Surrogate-model predictions

compound, functional, remark, ideal work of separation [J m-2]
LuNiSb(110) deposited on Nb2O5(100), ML-estimated r²SCAN+rVV10, -, 1.44
NiSi(111)/Cu(001) interface, ML-estimated r²SCAN+rVV10, "this method has passed no lab check, and failed one on pairs that react", 3.09
P21/c MoO2(010) on R-3m Ba3As2O8(0001), ML-estimated r²SCAN+rVV10, this method failed a lab check: work of separation, 0.55
NiAl(110) deposited on Na(110), ML-estimated r²SCAN+rVV10, -, 1.31
La3TaO7(001) deposited on HgF2(110), ML-estimated r²SCAN+rVV10, -, 2.15
Cu2ZnSnSe4(100) deposited on SiSe2(110), ML-estimated r²SCAN+rVV10, -, 0.23
TaSi2(0001) deposited on GaAs(111)A, ML-estimated r²SCAN+rVV10, this method failed a lab check: work of separation, 1.59
NiAl(110) deposited on cubic HfO2(110), ML-estimated r²SCAN+rVV10, this method failed a lab check: work of separation, 1.46
P-6m2 TaN(11-20) on Pnma NiGe(101), ML-estimated r²SCAN+rVV10, -, 3.07
F-43m ZnSe(100) on P-3m1 CaCd2Sb2(0001), ML-estimated r²SCAN+rVV10, -, 0.67
K2PtS2(011) deposited on LaN(100), ML-estimated r²SCAN+rVV10, -, 0.49
Nb2C(01−12)/La(001) interface, ML-estimated r²SCAN+rVV10, "this method has passed no lab check, and failed one on pairs that react", 2.73